* Mo(110)–1L-MoTe2 interface: ML-r2SCAN+rVV10 unrelaxed work of separation 1.6 J/m²
* VS2–1L-SnS interface: ML-r2SCAN+rVV10 unrelaxed work of separation 0.4 J/m²
* CoSi2(110)–1L-GaTe interface: ML-r2SCAN+rVV10 unrelaxed work of separation 0.6 J/m²
* monolayer BiOCl on Sb(01-12): ML-r2SCAN+rVV10 unrelaxed work of separation 0.3 J/m²
* Nb(110)–1L-GaTe interface: ML-r2SCAN+rVV10 unrelaxed work of separation 1.4 J/m²
* Td-WTe2–1L-arsenene interface: ML-r2SCAN+rVV10 unrelaxed work of separation 0.3 J/m²
* TaS2–1L-SnS2 interface: ML-r2SCAN+rVV10 unrelaxed work of separation 0.2 J/m²
* PdBi2–1L-Sb2Te3 interface: ML-r2SCAN+rVV10 unrelaxed work of separation 0.4 J/m²
* NbS2–1L-WSi2N4 interface: ML-r2SCAN+rVV10 unrelaxed work of separation 0.3 J/m²
* monolayer GaSe on W(111): ML-r2SCAN+rVV10 unrelaxed work of separation 3.7 J/m²
* Cd(10-10)–1L-HfS2 interface: ML-r2SCAN+rVV10 unrelaxed work of separation 0.4 J/m²
* TiN(110)–1L-HfSe2 interface: ML-r2SCAN+rVV10 unrelaxed work of separation 1.4 J/m²
* Cu(111)–1L-SnS interface: ML-r2SCAN+rVV10 unrelaxed work of separation 1.0 J/m²
* PtTe–1L-BiOBr interface: ML-r2SCAN+rVV10 unrelaxed work of separation 0.2 J/m²
* monolayer BiOBr on RuAl(110): ML-r2SCAN+rVV10 unrelaxed work of separation 0.5 J/m²
* Fe(110)–1L-GeS interface: ML-r2SCAN+rVV10 unrelaxed work of separation 3.3 J/m²
* HfSiS–1L-WSSe (S side down) interface: ML-r2SCAN+rVV10 unrelaxed work of separation 0.3 J/m²
* IrTe2–1L-MoSSe (Se side down) interface: ML-r2SCAN+rVV10 unrelaxed work of separation 0.3 J/m²
* Sc(0001)–1L-Bi2Te3 interface: ML-r2SCAN+rVV10 unrelaxed work of separation 3.7 J/m²
* Zn(10-10)–1L-GaTe interface: ML-r2SCAN+rVV10 unrelaxed work of separation 0.3 J/m²
* monolayer WSi2N4 on NbN(100): ML-r2SCAN+rVV10 unrelaxed work of separation 0.6 J/m²
* Zn(0001)–1L-PtTe2 interface: ML-r2SCAN+rVV10 unrelaxed work of separation 0.6 J/m²
* Ir(110)–1L-BiOCl interface: ML-r2SCAN+rVV10 unrelaxed work of separation 0.8 J/m²
* Ru(11-20)–1L-PtTe2 interface: ML-r2SCAN+rVV10 unrelaxed work of separation 3.2 J/m²